Estimates, from a fitted model

Columns: ML-estimated index n; ML-estimated Debye characteristic temperature [K]; ML-estimated Young modulus [GPa]; ML-estimated bandgap [eV]; ML-estimated melting point [K]
Na7BrN2: 2.0 330 43.9 1.7 930
CaMn2H12O9: 1.6 454 54 4.2 688
N2H12CuF4O2: 1.5 362 31.9 3.9 435
Cs2SnF6: 1.4 174 23.5 7.8 921
Mg0.3Zn0.7WO4: 2.1 388 149 3.9 1435
GaSbSe2O8: 1.9 319 73 4.2 993
RbCa0.98Tm0.02I3: 1.8 125 17.9 4.9 870
BaGaAsO: 2.9 287 84 1.4 1517
KNb0.74Ta0.26O3: 2.2 453 173 3.2 1664
Mg2PS4SH: 2.1 310 45.3 3.7 924
KAlGeO4: 1.6 408 74 6.0 1519
Rb2VF6 (No. 164): 1.5 239 32.1 2.5 906
CoLi12O14S2Tl2 (No. 14): 1.7 396 67 3.2 1037
Br0.01Y0.99Se3: 2.6 219 61 1.2 1329
BeSb: 4.4 361 125 0.67 1165
Tl2ZnSe2O14H12: 1.6 234 24.6 4.3 557
HfTaCuPO8: 1.9 401 153 2.8 1789
Sb3.9Bi0.1S5Cl2 (No. 62): 3.1 195 33.4 1.9 722
KBaBr3: 1.7 150 21.4 6.2 966
Ba3Bi2O5Se: 2.4 218 68 1.7 1466
CsCaSb: 2.7 154 24.9 1.7 1310
Tl3ZnCl5: 1.9 133 20.9 4.0 598
SiH8I6N2: 2.0 145 13.4 3.0 476
Li3CoC6N6 (No. 14): 1.6 328 35.5 4.5 635